1. Ba2Cu4GeSe4S2 in P3, (01-11) surface, from the bulk band edges: ML-r2SCAN+rVV10 ionization energy 4.49 eV
2. InZr deposited on amorphous HfO2: ML-r²SCAN (remark: a learned potential made the glass; this method failed a lab check) eWF 3.65 eV
3. glassy (P2O5)0.562(SiO2)0.438: ML-r2SCAN with HSE06's shift (remark: a learned potential made the glass; this method failed a lab check) predicted Tauc gap 7.48 eV
4. Al3F7O(010) slab in Pmn21, orthorhombic: ML-r²SCAN γ_surf 0.88 J/m²
5. Gd5S12W2 in P21, monoclinic: ML-r2SCAN+U predicted bandgap 0.55 eV
6. Ta(110) on CdF2(111) (fluorite structure): ML-r2SCAN+rVV10 with HSE06 band edges E_c − E_F at the interface 0.19 eV
7. InSc3(001) slab in Pmmn, orthorhombic: ML-r²SCAN work function Φ 3.69 eV
8. NiO6Pr2Ti in P21/c, monoclinic: ML-HSE (remark: 4f levels left out) predicted bandgap 4.46 eV
9. AgHg3O6Sb in R-3c, rhombohedral, Sc-for-Sb substitution: ML-HSE (remark: further charges may be stable) transition level ε(0/+1) measured from the VBM 0.30 eV
10. Cu2NdSbSe4 in Cmmm, orthorhombic, neutral vacancy on the Se sublattice, Se-rich regime: ML-r²SCAN E_form 1.92 eV
11. I41md NbP(103) on Fd-3m La2Hf2O7(110): ML-r2SCAN+rVV10 with HSE06 band edges (remark: this method failed a lab check) E_c − E_F at the interface 2.57 eV
12. POI in Pnma, O on I's site: ML-r2SCAN+rVV10 with HSE06 band edges (remark: further charges may be stable) transition level ε(-1/0) measured from the VBM 0.78 eV
13. P-6m2 WC(10-10) on R-3c TeO3(0001), fit 2: ML-r2SCAN+rVV10 with HSE06 band edges (remark: this method failed a lab check) E_c − E_F at the interface -0.07 eV
14. Ga2S4Te in I4/m, tetragonal, neutral vacancy on the S sublattice, S-rich regime: ML-r²SCAN E_form 2.26 eV
15. PSZr in Immm, orthorhombic: ML-r²SCAN modulus of rigidity 74 GPa
16. Cd8Mg8O15Te in P1, triclinic: ML-HSE predicted bandgap 1.65 eV
17. cubic ScS (100) on fcc Cu (111): ML-r2SCAN+rVV10 (remark: this method failed a lab check) work of separation W_sep 1.63 J/m²
18. CoLu deposited on amorphous ZrO2: ML-r²SCAN (remark: a learned potential made the glass) work of adhesion W_ad for rigid separation 3.75 J/m²
19. AlGaN2 (10-10)/WGe2 interface: ML-r²SCAN interfacial energy per unit area (γ_int) 2.04 J/m²
20. Ir (100)/ML phosphorene contact: ML-r2SCAN+rVV10 work of adhesion W_adh for rigid separation 4.62 J/m²
21. film of cubic Ir (100) on cubic CuI (100), lattice match 2: ML-r2SCAN+rVV10 with HSE06 band edges (remark: this method failed a lab check) E_c − E_F at the interface 2.15 eV
22. Ba4Nb6O19 in P-3m1, Zr on Nb's site, in the growth that favours it most: ML-r2SCAN with HSE06 band edges (remark: further charges may be stable) formation energy (E_F = E_g/2) -0.03 eV
23. amorphous Si96Ca4 oxynitride with 50% N: ML-r2SCAN with HSE06's shift (remark: a learned potential made the glass; this method failed a lab check) predicted Tauc gap 5.10 eV
24. GeNiPdPt in Fmmm, orthorhombic: ML-r²SCAN predicted bandgap 0.00 eV